Surrogate-model predictions

P3₁21 Se(10-10) grown on P2/c YTaO₄(001) by ML-predicted r2SCAN+rVV10 → W_sep 0.38 J/m2
Im-3m Ta(100) grown on Fm-3m LiI(100) by ML-predicted r2SCAN+rVV10 (remark: this method failed a lab check: work of separation) → W_sep 0.72 J/m2
Sr(001)–ζ-Fe2N-type Mo₂C(101) interface by ML-predicted r2SCAN+rVV10 (remark: this method has passed no lab check, and failed one on pairs that react) → W_sep 1.92 J/m2
Fm-3m LaBi(100) on Pm-3m HfRu(100) by ML-predicted r2SCAN+rVV10 → W_sep 3.19 J/m2
P6₃/mmc V₂AlC(0001) grown on R-3 ZnSnF₆(01-12) by ML-predicted r2SCAN+rVV10 (remark: this method failed a lab check: work of separation) → W_sep 2.57 J/m2
P6/mmm ThNi₂(0001) grown on P6₃/mmc Hf(0001) by ML-predicted r2SCAN+rVV10 → W_sep 4.83 J/m2
Pmc2₁ AlInN₂(100) [wurtzite (11-20)] grown on Pm-3m SrTiO₃(110) by ML-predicted r2SCAN+rVV10 → W_sep 2.12 J/m2
Fm-3m LaH₂(110) grown on I4/m Ti₅Se₄(110) by ML-predicted r2SCAN+rVV10 → W_sep 1 J/m2
F-43m InP(110) grown on R-3m Cs₂O(0001) by ML-predicted r2SCAN+rVV10 → W_sep 0.32 J/m2
Pm-3n V₃Sn(100) grown on P6₃/mcm Ti₅Si₃(10-10) by ML-predicted r2SCAN+rVV10 → W_sep 4.19 J/m2
Fm-3m Cs₂TeBr₆(111) grown on C2/c LaNbO₄(22-1) by ML-predicted r2SCAN+rVV10 → W_sep 0.42 J/m2
Fm-3m Au(100) grown on Fd-3m ZrMo₂(111) by ML-predicted r2SCAN+rVV10 → W_sep 4.06 J/m2
Ibam Ti₆Ge₅(010) grown on P6₃/mmc Mg(10-10) by ML-predicted r2SCAN+rVV10 → W_sep 1.72 J/m2
Cmcm Pd₃Te₂(010) grown on Fm-3m TiN(100) by ML-predicted r2SCAN+rVV10 → W_sep 1.58 J/m2
Fd-3m Si(111) grown on Pnma SrCaSi(100) by ML-predicted r2SCAN+rVV10 → W_sep 1.75 J/m2
Fd-3m Si(100) grown on R3m MoS₂(0001) by ML-predicted r2SCAN+rVV10 → W_sep 0.65 J/m2
Im-3m K(111) grown on R-3m MgAl₂Se₄(0001) by ML-predicted r2SCAN+rVV10 (remark: this method failed a lab check: work of separation) → W_sep 0.35 J/m2
P-62m TaN(11-20) grown on Fd-3m YPt₂(111) by ML-predicted r2SCAN+rVV10 → W_sep 2.87 J/m2
Fd-3m PrPt2(100) on Fm-3m SnF3(100) by ML-predicted r2SCAN+rVV10 (remark: this method failed a lab check: work of separation) → W_sep 2.69 J/m2
Im-3m Fe(100) grown on P6₃/mmc Pt₂Si₃(10-10) by ML-predicted r2SCAN+rVV10 → W_sep 3.9 J/m2
P6/mmm ZrB2(10-11) on Im-3m Mo(111) by ML-predicted r2SCAN+rVV10 → W_sep 3.86 J/m2
Fd-3m LaMg₂(111) grown on Cmcm HfSi₂(010) by ML-predicted r2SCAN+rVV10 → W_sep 2.65 J/m2
Fm-3m Rh₂P(100) grown on P4₁2₁2 MgAs₄(100) by ML-predicted r2SCAN+rVV10 (remark: this method failed a lab check: work of separation) → W_sep 2.98 J/m2
I-42d SiO₂(001) grown on Pnma SrY₂O₄(001) by ML-predicted r2SCAN+rVV10 → W_sep 2.06 J/m2
P6/mmm SrAg₅(0001) grown on P6₃/mmc Pm(0001) by ML-predicted r2SCAN+rVV10 → W_sep 2.25 J/m2
I-42d ZnSnP₂(100) grown on I-4 ZnIn₂Se₄(001) by ML-predicted r2SCAN+rVV10 → W_sep 0.77 J/m2
Pm-3m ScPt₃(100) grown on Pm-3m CsPbBr₃(100) by ML-predicted r2SCAN+rVV10 (remark: this method failed a lab check: work of separation) → W_sep 1.43 J/m2
Cmcm NbB(001) grown on P6/mmm La₁₀Si₈O₃(10-10) by ML-predicted r2SCAN+rVV10 → W_sep 2.83 J/m2
Im-3m W(111) on F-43m AlP(111)A by ML-predicted r2SCAN+rVV10 (remark: this method failed a lab check: work of separation) → W_sep 3.61 J/m2
Fd-3m HfMo₂(111) grown on P6₃mc GaN(10-10) by ML-predicted r2SCAN+rVV10 (remark: this method failed a lab check: work of separation) → W_sep 3.36 J/m2
I-42d CdSnAs₂(110) grown on F-43m AlSb(110) by ML-predicted r2SCAN+rVV10 → W_sep 1.49 J/m2
Im-3m Nb(110) on P4/mmm NbRu(111) by ML-predicted r2SCAN+rVV10 → W_sep 4.68 J/m2